Output of a DFT surrogate for known or invented materials:

When tetragonal Ba₂PdPt₄Ge₃ (space group P-4m2) is calculated with ML-HSE, the estimated band gap Eg is 0.00 eV.

When amorphous Si₀.₆₅Y₀.₁₉La₀.₁₆O₁.₂₈₂N₀.₃₆₂ is calculated with ML-r²SCAN (remark: a learned potential made the glass), the estimated Eg including tail states is 3.60 eV.

When N incorporated on the Se sublattice (N_Se) in orthorhombic Na₂PtSe₂ (space group Cmc2₁) is calculated with ML-HSE (remark: further charges may be stable), the acceptor ionization energy (-1/0) is 1.53 eV.

We ran ML-r2SCAN+rVV10 on S5H12CdO3N (space group Cc) and found that its B0 is 21.8 GPa.

We ran ML-r²SCAN on cubic In₁₅VO₃₂ (space group Im-3m) and found that its estimated band gap Eg is 0.33 eV.

When antisite Cu on the Si sublattice (Cu_Si) in hexagonal Sc₃CuSiS₇ (space group P6₃) is calculated with ML-r2SCAN with HSE06 band edges (remark: further charges may be stable), the acceptor ionization energy (-1/0) is 0.71 eV.

When monoclinic Ba₄HfSc₃Ni₄S₁₂ (space group P2₁/m) is calculated with ML-r²SCAN, the free-carrier plasma frequency is 0.90 eV.

We ran ML-r2SCAN+rVV10 on a K₂O(111)/BaO(100) junction (remark: this method failed a lab check) and found that its W_sep is 0.34 J m⁻².

We ran ML-r²SCAN on a neutral Sc vacancy in Ba2ScF7 (space group P21/c) (Sc-rich) and found that its E_form is 16.29 eV.

When the interface of In₀.₁₂₅Ga₀.₈₇₅As with Al₀.₅Ga₀.₅P₀.₆₂₅Sb₀.₃₇₅ on a (110) Ge substrate is calculated with ML-HSE06 + SOC (remark: this method failed a lab check), the Ec(Al₀.₅Ga₀.₅P₀.₆₂₅Sb₀.₃₇₅) - Ec(In₀.₁₂₅Ga₀.₈₇₅As) is 0.20 eV.

When Y2CuGa2Ge (space group P-6m2) is calculated with ML-r²SCAN, the heat of formation is -0.74 eV per atom.

When amorphous Si₀.₇₇Ta₀.₂₃O₁.₃₈₅N₀.₄₈₇ is calculated with ML-r²SCAN (remark: a learned potential made the glass), the energy of formation per atom is -2.33 eV per atom.

We ran ML-HSE06 + SOC on the interface of Al₀.₁₈₇₅Ga₀.₈₁₂₅P with AlAs₀.₆₂₅P₀.₃₇₅ on a (110) GaAs substrate (remark: this method failed a lab check) and found that its Ec(AlAs₀.₆₂₅P₀.₃₇₅) - Ec(Al₀.₁₈₇₅Ga₀.₈₁₂₅P) is -0.11 eV.

When the (0001) surface of TaRu2 (space group P63/mmc) is calculated with ML-r²SCAN, the E_surf is 2.79 J m⁻².

When amorphous Si75La15Mg8Ti2 oxide is calculated with ML-r²SCAN (remark: a learned potential made the glass), the energy of formation per atom is -3.05 eV per atom.

We ran ML-r2SCAN+D4 on the (001) surface of P2SeO6 (space group P21212) and found that its valence band maximum below the vacuum level is 8.42 eV.

When amorphous B45Zr42H13 at 2.037 g/cm³ is calculated with ML-r2SCAN+rVV10 (remark: a learned potential made the glass), the Young's modulus of elasticity is 160 GPa.

When rhombohedral Y₁₄Se₁₃S₈ (space group R3) is calculated with ML-HSE06+D3, the heat of formation is -2.20 eV per atom.

We ran ML-r²SCAN on monoclinic Ba₃CaGa₄ (space group C2/m) and found that its B0 is 25.1 GPa.

We ran ML-r2SCAN+U on the (151) surface plane of orthorhombic CaMgZn₂Pt₄O₁₂ (space group Cmmm) (from the bulk band edges) and found that its valence band maximum below the vacuum level is 5.77 eV.

We ran ML-r²SCAN on the (001) surface of Mn4Co15O (space group P4/mmm) and found that its E_surf is 1.91 J m⁻².

When orthorhombic LiLaW (space group Cmcm) is calculated with ML-r²SCAN, the shear elastic modulus is 18.6 GPa.

We ran ML-r²SCAN on hexagonal Mg₆MnP₂ (space group P-62m) and found that its free-carrier plasma frequency is 2.78 eV.

When monoclinic Na₂Zn(O₂)₂ (space group C2/c) is calculated with ML-r²SCAN, the B0 is 57 GPa.

When tetragonal Hf₁₂Zr₆MnMo₂S₂N₄ (space group I4/mmm) is calculated with ML-r²SCAN, the B0 is 155 GPa.

When Fm-3m CaF2(111) on P42/mnm MgSb2O6(100) is calculated with ML-r2SCAN+rVV10 with HSE06 band edges, the Ev(CaF₂) - Ev(MgSb₂O₆) is -1.70 eV.

We ran ML-GGA-PBEsol on tetragonal LaCo₂As₂ (space group I4/mmm) and found that its electrical resistivity at 300 K is 34.5 micro-ohm cm.

When Al incorporated on the Ga sublattice (Al_Ga) in monoclinic Ag₂Ga₂Se₃S (space group C2) (in the growth that favours it most) is calculated with ML-r2SCAN with HSE06 band edges (remark: further charges may be stable), the formation energy with the Fermi level at midgap is 0.05 eV.

When a Rh(100) contact to single-layer WSSe (Se side down) is calculated with ML-r2SCAN+rVV10 with HSE06 band edges (remark: this method failed a lab check), the electron injection barrier is 1.11 eV.

We ran ML-r2SCAN+rVV10 on a TiAl(101) coating on Mo₂N(100) (remark: this method failed a lab check) and found that its W_sep is 3.79 J m⁻².

When MgGa5 (space group P-62m) is calculated with ML-r²SCAN, the shear elastic modulus is 9.7 GPa.

We ran ML-HSE06 + SOC on the interface of Al₀.₄₃₇₅Ga₀.₅₆₂₅N with In₀.₁₂₅Al₀.₄₃₇₅Ga₀.₄₃₇₅N on a (0001) ZnO substrate (remark: this method failed a lab check) and found that its Ev(Al₀.₄₃₇₅Ga₀.₅₆₂₅N) - Ev(In₀.₁₂₅Al₀.₄₃₇₅Ga₀.₄₃₇₅N) is -0.05 eV.